Surrogate-model predictions

With ML-estimated r2SCAN+rVV10, we obtain for a film of aluminum(111) on hafnium oxide (100) (polar orthorhombic hafnia structure) (remark: this method failed a lab check: a work of adhesion's change between two substrates) a work of separation W_sep of 1.2 J m⁻².
With ML-estimated r2SCAN+rVV10, we obtain for Cu3Au-type NbIr₃(100) deposited on trigonal Ag₂BaS₂(0001) (remark: this method failed a lab check: work of separation) a work of separation W_sep of 2 J m⁻².
Calculations on K2NiF4-type Ba₂ZrS₄(001) deposited on trigonal palladium thiophosphate (0001) with ML-estimated r2SCAN+rVV10 yield a work of separation W_sep of 0.2 J m⁻².
With ML-estimated r2SCAN+rVV10, we obtain for a film of copper(001) on diniobium carbide (0001) (anti-CdI2 structure) (remark: this method has passed no lab check, and failed one on pairs that react) a work of separation W_sep of 4.2 J m⁻².
Calculations on β-Co(100) deposited on face-centered cubic lead(110) with ML-estimated r2SCAN+rVV10 yield a work of separation W_sep of 2.3 J m⁻².
Calculations on cubic SrTl(110) deposited on cubic strontium zirconate (110) with ML-estimated r2SCAN+rVV10 (remark: this method failed a lab check: work of separation) yield a work of separation W_sep of 1.4 J m⁻².
With ML-estimated r2SCAN+rVV10, we obtain for Pmmn Cu3Sn(100) on P6/mmm ZrB2(0001) a work of separation W_sep of 3.6 J m⁻².
With ML-estimated r2SCAN+rVV10, we obtain for hexagonal close-packed lutetium(101̄0) deposited on cubic HoTl(110) a work of separation W_sep of 2.3 J m⁻².
Calculations on B2 TmTl(110) deposited on tetragonal Zr₃Si(100) with ML-estimated r2SCAN+rVV10 yield a work of separation W_sep of 2.5 J m⁻².
Calculations on P63mc ZnO(0001)A on 6H SiC(0001)A with ML-estimated r2SCAN+rVV10 yield a work of separation W_sep of 5.7 J m⁻².
Calculations on a film of palladium(111) on indium oxide (0001) (corundum structure) with ML-estimated r2SCAN+rVV10 (remark: this method failed a lab check: a work of adhesion's change between two substrates) yield a work of separation W_sep of 1.4 J m⁻².
With ML-estimated r2SCAN+rVV10, we obtain for CsCl-type ErMg(111) deposited on ε-ZnO₂H₂(001) (remark: this method failed a lab check: work of separation) a work of separation W_sep of 2.5 J m⁻².